# Predictions of a model fitted to DFT for known or invented materials

formula & symmetry & case & method & remark & result \\
\hline
zinc beryllium sulfide (Zn₃BeS₄) & P4̄3m, #215 & interstitial S (Sᵢ) & ML-r²SCAN with HSE06 band edges & further charges may be stable & transition level above valence band (+1/0) 0.7 eV \\
Ag1 Br2 Cl1 Cu1 I1 Se2 & C222, #21 & - & ML-r²SCAN+rVV10 & - & formation energy -0.3 eV/atom \\
crystalline Re on a-HfSiO₄, with 7 O/nm² at the interface & - & - & ML-r²SCAN & a learned potential made the glass; this method failed a lab check & effective work function 5.4 eV \\
copper zinc palladium oxide (Cu₂ZnPdO₄) & Cmmm, #65 & (010) surface & ML-r²SCAN+U+rVV10 & - & ionization potential 5.5 eV \\
amorphous Al₁₄Mo₃₂P₁₀W₄₄ & - & - & ML-r²SCAN & a learned potential made the glass & density 12.6 g/cm³ \\
ZrOS & P213 & Ga on Zr's site & ML-r²SCAN with HSE06 band edges & further charges may be stable & transition level above valence band (0/-1) 0.6 eV \\
K4Sr2Nb4Sn3F24 & C2/c & - & ML-r²SCAN & - & electron effective mass 17 m_e \\
amorphous Si₀.₅₉La₀.₃₅Ta₀.₀₆OxNy (N/(N+O) = 0.1) & - & - & ML-r²SCAN & a learned potential made the glass & predicted gap with tail states 3.7 eV \\
ZnGa2SiSb4 & P21/c & - & ML-r²SCAN+rVV10 & - & formation energy -0.1 eV/atom \\
amorphous Ni66Ti24Ir10 & - & - & ML-r²SCAN & a learned potential made the glass & density 9.4 g/cm³ \\
Ba2 Cl14 Li1 Mg4 Na1 & Aea2, #41 & - & ML-HSE06 & - & predicted band gap 6.5 eV \\
Ag4Ni4In & I4/mmm & - & ML-r²SCAN & - & predicted band gap 0.0 eV \\
ScPtInGe & Cmc21 & - & ML-r²SCAN & - & formation energy -0.8 eV/atom \\
ruthenium tungsten sulfide (RuW₇S₁₆) & Amm2, #38 & interstitial H atom (Hᵢ), at the chemical potential limit most favorable to the defect & ML-r²SCAN with HSE06 band edges & further charges may be stable & formation energy with Fermi level in mid gap 1.8 eV \\
lanthanum palladium bromide (La₆PdBr₈) & R3̄, #148 & - & ML-HSE06 & - & predicted band gap 0.0 eV \\
Ca2GdSi2O7Br & P4bm & - & ML-HSE06 & - & predicted band gap 6.0 eV \\
C13H13NOFe & P-1 & - & ML-r²SCAN+rVV10 & - & electron effective mass 9 m_e \\
amorphous Co63Ni25Al12 & - & - & ML-r²SCAN & a learned potential made the glass; the modulus is about 15% above a fully relaxed glass's & Young's modulus 147 GPa \\
InₓGa₁₋ₓSb (x = 0.4375)/Al₀.₃₇₅Ga₀.₆₂₅As₀.₆₂₅P₀.₃₇₅ heterojunction, (001) orientation, at the in-plane lattice constant of Al₀.₃₇₅Ga₀.₆₂₅P & - & - & ML-HSE06+SOC & this method failed a lab check & hole barrier from the first layer into the second 1.8 eV \\
Bi₂Te₃ monolayer/Ag(110) & - & - & ML-r²SCAN+rVV10 with HSE06 band edges & this method failed a lab check & electron barrier -0.8 eV \\
O5 P1 W1 & P2₁2₁2₁, #19 & - & ML-HSE06 & - & electronic permittivity 4.2 \\
β-AlₓIn₁₋ₓGaO₃ (x = 0.5)/β-Al₀.₅In₀.₂₅Ga₁.₂₅O₃ heterojunction, (2̄01) orientation, at the in-plane lattice constant of β-Al₀.₅Ga₁.₅O₃ & - & - & an ML model of a dielectric-dependent hybrid+SOC & this method failed a lab check & hole barrier from the first layer into the second 0.3 eV \\
Ba3Mn2SnO9 & P63/mmc & - & ML-r²SCAN+U & - & formation energy -2.5 eV/atom \\
K1 N2 O3 Ti4 (101̄1) surface & P6̄m2, #187 & - & ML-r²SCAN+rVV10 & - & surface energy 1.4 J/m2 \\
thallium silver sulfide (TlAg₄₇S₂₄) & P2/m, #10 & (012) surface, from the bulk band edges & ML-HSE06 & - & ionization potential 5.9 eV \\
zinc nickel vanadium oxide (ZnNiVO₄) & Imma, #74 & - & ML-r²SCAN+U+rVV10 & - & shear modulus 71 GPa \\
Ba9V12As8S3 & I4mm & - & ML-r²SCAN & - & plasma frequency 1.3 eV \\
Hf₂Ni deposited on SiGe(110) & - & - & ML-r²SCAN with HSE06 band edges & this method failed a lab check & electron barrier 0.6 eV \\
PbWO₄(101) (scheelite structure)/Mo(110) interface & - & - & ML-r²SCAN+rVV10 & this method failed a lab check & work of separation 1.1 J/m² \\
Ca1 Dy1 O4 & Cm, #8 & - & ML-r²SCAN & without LO-TO splitting & highest zone-center phonon 1206 cm-1 \\
Ta4SiS2 & I4/mcm & - & ML-r²SCAN & - & formation energy -0.7 eV/atom \\
In₀.₈₇₅Ga₀.₁₂₅As₀.₁₂₅P₀.₈₇₅/In₀.₅Al₀.₅As₀.₁₂₅P₀.₈₇₅ heterojunction, (001) orientation, at the in-plane lattice constant of InAs & - & - & ML-HSE06+SOC & this method failed a lab check & hole barrier from the first layer into the second 0.1 eV \\